## MgCu₂Si (P4/mmm, tetragonal)
ML-r2SCAN meta-GGA results
electronic DOS at the Fermi energy: 0.242 per eV per atom

## B₃AlO₆ (R3̄, rhombohedral)
ML-r2SCAN meta-GGA results
elastic constant C44: 68.7 GPa

## ZrWAl₆ (P4/mmm, tetragonal)
ML-r2SCAN meta-GGA results
Debye temperature (ΘD): 548 K

## Sr10Y11Zn9Ni8Ir2 (Amm2)
ML-r2SCAN meta-GGA results
imaginary part of the dielectric constant due to interband transitions at 0.5 eV: 80

## MgPdGa₂ (Cmcm, orthorhombic)
ML-r2SCAN meta-GGA results
universal elastic anisotropy (AU): 1.81

## Cs₆Sn₃Te₃S₁₃ (P1̄, triclinic)
ML-r2SCAN+rVV10 results
hole effective mass along c: 4.5 m₀

## CsHgRhF₆ (Cc, monoclinic)
ML-r2SCAN shifted to the HSE06 gap results
refractive-index anisotropy at 589 nm: 0.118

## Hf₂ZrFe₅Co₈Si₄ (P6̄m2, hexagonal)
ML-r2SCAN meta-GGA results
energy advantage of parallel spin alignment over the best alternative arrangement: 11 meV per magnetic atom

## NiIn₂O₄ (P4/mmm, tetragonal)
ML-r2SCAN meta-GGA results
maximum on-site magnetic moment: 1.61 μ_B

## Pd(001)/BeO(112̄0) interface
ML-r2SCAN+rVV10 results
remark: this method failed a lab check
adhesion energy Wad (capped at twice the metal's surface energy): 0.92 J m-2

## CoMn2O6 (P42/mnm)
ML-r2SCAN+U results
density: 5.44 g/cm^3

## N3H3IO2 (Cmce)
ML-r2SCAN+rVV10 shifted to the HSE06 gap results
direct optical absorption coefficient α at λ = 589 nm: 0.3 per μm